crystal; symmetry; system; functional; ionization potential [eV]
In2S3; P-421c; (001) surface; ML-r2SCAN+rVV10; 6.55
BaH(OH); Pnma; (103) surface; ML-r²SCAN; 4.67
(010)-oriented YO3 surface; Cmcm; -; ML-r²SCAN; 6.23
K4In2Si8O21; P21/c; (031) surface; ML-r2SCAN+rVV10; 5.44
yttrium lithium bromide YLiBr4; Cmmm; (100) surface plane; ML-r²SCAN; 7.53
(102)-oriented Zn4TeO2S surface; I-42m; -; ML-r²SCAN; 5.76
cesium mercury indium selenide CsHg2InSe4; I222; (100) surface plane; ML-r²SCAN; 5.95
(001)-oriented Fe2MnSc4GeO12 surface; P4/n; -; ML-r²SCAN; 4.70
cesium silver sulfide CsAg3S2; P-3m1; (10-13) surface plane; ML-r2SCAN+rVV10; 4.67
(001)-oriented Nb4Ni2H16C17O14 surface; P2_1; -; ML-r²SCAN; 5.17
lithium aluminum oxide LiAlO2; R-3m; (0001) surface plane; ML-r2SCAN+rVV10; 4.08
barium silver scandium oxide Ba2AgScO4; P4/mmm; (001) surface plane; ML-r²SCAN; 3.60
thallium rhenium oxide Tl3ReO4; I-42m; (101) surface plane; ML-r2SCAN+rVV10; 4.19
(001)-oriented Cu3P2O8 surface; P-1; -; ML-r²SCAN; 6.94
rubidium yttrium uranium selenide Rb2Y2USe6; C2/m; (110) surface plane; ML-r2SCAN+rVV10; 3.91
(01-12)-oriented Ta3La8SbN12O4 surface; R3m; -; ML-r²SCAN; 3.42
SrGe2O5; P212121; (013) surface; ML-r²SCAN; 6.49
LuPuO4; P2/c; (121) surface; ML-r2SCAN+U+rVV10; 6.25
(10-14)-oriented SrMgS2O8 surface; R-3; -; ML-r²SCAN; 7.71
(11-1)-oriented BeLaBaKAs4 surface; P2/c; -; ML-r²SCAN; 3.30
(001)-oriented CuH6Sn4O4 surface; P2_1/m; -; ML-r2SCAN+rVV10; 4.86
Na3LiCu4Sn4Se2S6; P1; (001) surface; ML-r2SCAN+rVV10; 4.18
(010)-oriented CdAg2SiS4 surface; Pc; -; ML-r²SCAN; 6.05
Rb2TeO4; Fddd; (001) surface; ML-r2SCAN+rVV10; 6.40